Machine-learning estimates, not calculations

LaAlO3 (R-3c), In migration by the interstitial mechanism, rhombohedral, charge +1 / estimated HSE06 / migration barrier 0.98 eV
bixbyite Y2O3, Lu on Y moving with a neighbouring V_Y, q = -3 / ML-estimated r2SCAN / kinetic barrier to long-range diffusion 2.91 eV